ML-r2SCAN+rVV10 with HSE06 band edges predicts that I4/mmm Cs2HgO2(110) on P63/mmc WSe2(0001) has a barrier height for holes going from Cs2HgO2 to WSe2 of 0.00 eV.

ML-r2SCAN+rVV10 with HSE06 band edges gives cubic aluminum arsenide (110) with a cubic cadmium selenide (110) overlayer a barrier height for holes going from CdSe to AlAs of -0.55 eV.

ML-r2SCAN+rVV10 with HSE06 band edges predicts that Fd-3m MgAl2O4(100) on P42/mnm TiO2(100) has a barrier height for holes going from MgAl2O4 to TiO2 of -0.97 eV.

ML-r2SCAN+rVV10 with HSE06 band edges predicts that C2/c Nb2O5(001) on P63mc ZnS(10-10) has a barrier height for holes going from Nb2O5 to ZnS of -2.37 eV.

ML-r2SCAN+rVV10 with HSE06 band edges gives silicon carbide (110) [F-43m] with a tetragonal BST50(100) [perovskite (110)] overlayer a barrier height for holes going from BaSrTi2O6 to SiC of -2.22 eV.

ML-r2SCAN+rVV10 with HSE06 band edges gives orthorhombic GeAsSe(001) with a rhombohedral thorium(IV) nitride (0001) overlayer a barrier height for holes going from Th3N4 to GeAsSe of 1.20 eV.

ML-r2SCAN+rVV10 with HSE06 band edges gives rhombohedral antimony telluride (0001) with a rhombohedral chromium germanium telluride (0001) overlayer a barrier height for holes going from CrGeTe3 to Sb2Te3 of -0.37 eV.

ML-r2SCAN+rVV10 with HSE06 band edges gives monoclinic strontium metaniobate (010) with a monoclinic tricalcium tungstate (010) overlayer a barrier height for holes going from Ca3WO6 to SrNb2O6 of 0.21 eV.

ML-r2SCAN+rVV10 with HSE06 band edges gives orthorhombic indium monosulfide (010) with a titanium dioxide (100) [P42/mnm] overlayer a barrier height for holes going from TiO2 to InS of -1.99 eV.

ML-r2SCAN+rVV10 with HSE06 band edges gives orthorhombic calcium orthostannate (010) with a cubic lithium fluoride (100) overlayer a barrier height for holes going from LiF to Ca2SnO4 of -2.87 eV.

ML-r2SCAN+rVV10 with HSE06 band edges predicts that Pnma CaZrO3(010) on Fm-3m CdO(100) has a barrier height for holes going from CaZrO3 to CdO of -0.43 eV.

ML-r2SCAN+rVV10 with HSE06 band edges predicts that Fm-3m Na2Te(111) on Fm-3m PbSe(111) has a barrier height for holes going from Na2Te to PbSe of -1.00 eV.

ML-r2SCAN+rVV10 with HSE06 band edges predicts that P63mc InN(11-20) on Pa-3 MgTe2(110) has a barrier height for holes going from InN to MgTe2 of -0.69 eV.

ML-r2SCAN+rVV10 with HSE06 band edges predicts that tetragonal copper gallium sulfide (110) with a cubic rubidium telluride (111) overlayer has a barrier height for holes going from Rb2Te to CuGaS2 of 1.03 eV.

ML-r2SCAN+rVV10 with HSE06 band edges predicts that trigonal BaMg2As2(0001) with an orthorhombic yttrium scandate (100) overlayer has a barrier height for holes going from YScO3 to BaMg2As2 of -3.01 eV.

ML-r2SCAN+rVV10 with HSE06 band edges predicts that P21/m ZrS3(001) on Pna21 BeSiN2(010) has a barrier height for holes going from ZrS3 to BeSiN2 of 0.36 eV.